Learned estimates of DFT results for known or invented materials (not calculations)

We ran ML-r2SCANh on GeOS in I2_12_12_1, No. 24 and found that its predicted band gap Eg is 3.82 eV.

When Hf9Ti3Zn4Fe8 in P4/mmm, No. 123 is calculated with ML-DFT-r2SCAN, the predicted band gap Eg is 0.00 eV.